Surrogate-model predictions

NbP(001)/monoclinic BiVO4(010) stack / ML-predicted r²SCAN+rVV10 (remark: this method failed a lab check: work of separation) / work of separation W_sep 2.76 J m-2
interface between Cu(111) and Ta-ended Ta2N(10−11) (ε-Fe2N type) / ML-predicted r²SCAN+rVV10 (remark: this method has passed no lab check, and failed one on pairs that react) / work of separation W_sep 3.89 J m-2
Pm-3m YPt3(110) on I4/mmm Tb2O2Te(103) / ML-predicted r²SCAN+rVV10 (remark: this method failed a lab check: work of separation) / work of separation W_sep 2.15 J m-2
P4/mmm CuAu(101) on P6/mmm YGa2(0001) / ML-predicted r²SCAN+rVV10 / work of separation W_sep 2.87 J m-2
As(0001)/RhSi(111) stack / ML-predicted r²SCAN+rVV10 / work of separation W_sep 2.07 J m-2
WTe2(001)/BaSe(100) stack / ML-predicted r²SCAN+rVV10 (remark: this method failed a lab check: work of separation) / work of separation W_sep 0.35 J m-2
Pd(110)/Rh2P(110) stack / ML-predicted r²SCAN+rVV10 / work of separation W_sep 3.82 J m-2
P63/mmc MoTe2(0001) on Fm-3m Mg2Sn(111) / ML-predicted r²SCAN+rVV10 / work of separation W_sep 0.46 J m-2
P63/mmc Ru(0001) on Pm-3m SmRh(100) / ML-predicted r²SCAN+rVV10 / work of separation W_sep 4.33 J m-2
P6/mmm LaZn5(0001) on P4/nmm TmOI(001) / ML-predicted r²SCAN+rVV10 (remark: this method failed a lab check: work of separation) / work of separation W_sep 0.58 J m-2
LaTe(100)/PrOCl(001) stack / ML-predicted r²SCAN+rVV10 (remark: this method failed a lab check: work of separation) / work of separation W_sep 0.37 J m-2
Sr3Sn2O7(100)/SiSe2(010) stack / ML-predicted r²SCAN+rVV10 / work of separation W_sep 0.28 J m-2
Zn(0001)/KPrTe2(10-14) stack / ML-predicted r²SCAN+rVV10 (remark: this method failed a lab check: work of separation) / work of separation W_sep 0.6 J m-2
NiAs(10-11)/Sb2S3(100) stack / ML-predicted r²SCAN+rVV10 (remark: this method failed a lab check: work of separation) / work of separation W_sep 0.75 J m-2
CaCrO4(100)/TbAsO4(100) stack / ML-predicted r²SCAN+rVV10 / work of separation W_sep 1.39 J m-2
ScSe(100)/W2C(010) stack / ML-predicted r²SCAN+rVV10 / work of separation W_sep 2.46 J m-2